CaTa on top of a-ZrO₂ / ML-DFT-r2SCAN (remark: a learned potential made the glass) / unrelaxed work of separation: 3.24 J/m²
interface of HgMgSe (Hg content 68.75%) with InAlAs (In content 75%), coherently strained to (110)-oriented InP / ML-HSE06 + SOC (remark: this method failed a lab check) / electron barrier from the first layer into the second: 0.61 eV
cubic Cu₃Au(100) deposited on hexagonal BN(0001) / ML-r2SCAN+rVV10 with HSE06 band edges (remark: this method failed a lab check) / electron barrier: 2.48 eV
Mg₁₄SrSi₉O₃₃ (Imma) / ML-DFT-r2SCAN (remark: without LO-TO splitting) / highest zone-center phonon frequency: 1012 cm-1
chalcopyrite SnMgP₂, Pm_Mg / ML-r2SCAN with HSE06 band edges (remark: further charges may be stable; 4f levels left out) / transition level above valence band (+1/0): 1.98 eV
La2Co3NiB4 (C222) / ML-DFT-r2SCAN / formation energy: -0.44 eV/atom
CuMn₃Tm₄ (Im-3m) / ML-DFT-r2SCAN / bulk modulus: 60 GPa
EuGa₃In (C2/m) / ML-DFT-r2SCAN / plasma frequency: 3.46 eV
GeVO₄ (I4₁md) / ML-DFT-r2SCAN / bulk modulus: 263 GPa
InMgAgSe₃ (Cm), Mg_In, growth conditions most conducive to defect formation / ML-r2SCAN+rVV10 with HSE06 band edges (remark: further charges may be stable) / formation energy with Fermi level in mid gap: 0.26 eV
Mg3AuIn (Pm-3m), (100) surface / ML-DFT-r2SCAN / work function: 3.83 eV
h-BN monolayer/Bi(01-12) interface / ML-r2SCAN+rVV10 with HSE06 band edges (remark: this method failed a lab check) / electron barrier: 2.90 eV
HfGe₂ (hafnium digermanide) (Cmcm) / ML-DFT-r2SCAN / shear modulus: 74 GPa
LaOs2 (P63/mmc) / ML-DFT-r2SCAN / formation energy: -0.04 eV/atom
C14H16Cl2N2O6 (P-1), Br on O's site / ML-DD-RSH-CAM (remark: further charges may be stable) / transition level above valence band (0/-1): 4.27 eV
Al₃RhCo₂(0001) slab (P6₃/mmc) / ML-DFT-r2SCAN / work function: 4.50 eV
Cu3SbS3 (P21/c) / ML-r2SCAN+D4 / mean lattice thermal conductivity with one isotope of each element at 300 K by the Boltzmann equation in r2SCAN: 0.93 W/(m K)
GaGeWO6 (P42nm), at 300 K / ML-r2SCAN+U / isotopically pure lattice thermal conductivity: 18.1 W/(m K)
Cu (copper) (Fm-3m), dilute solid solution of scandium / ML-DFT-r2SCAN / heat of solution from its element: 0.03 eV
AlZn₂NaTe₄ (I-42m), Vac_Zn, growth conditions most conducive to defect formation / ML-r2SCAN+rVV10 with HSE06 band edges (remark: further charges may be stable) / formation energy with Fermi level in mid gap: 0.49 eV
YGaO3/Ca0.5Pb0.5SnO3 on YInO3(001) / an ML model of a dielectric-dependent hybrid + SOC (remark: this method failed a lab check) / hole barrier from the first layer into the second: -0.69 eV
glassy Ba₀.₄₇La₀.₄Hf₀.₀₈Zr₀.₀₅O₁.₃₃ / ML-DFT-r2SCAN (remark: a learned potential made the glass) / static dielectric constant: 20.3
Hf (hafnium) (P6₃/mmc), dilute solid solution of phosphorus / ML-DFT-r2SCAN / heat of solution from its element: -0.81 eV
C₁₄H₁₀N₄O₆S (P-1) / ML-DFT-r2SCAN / shear modulus: 5.6 GPa